Calculated results with some random noise added

When the Lu_Hf-Sn_Hf complex in monoclinic HfO2 is calculated with approximate HSE06, the reaction energy gain for Lu_Hf(-1) + Sn_Hf(-2) → Lu_Hf–Sn_Hf(-3) is 0.17 eV.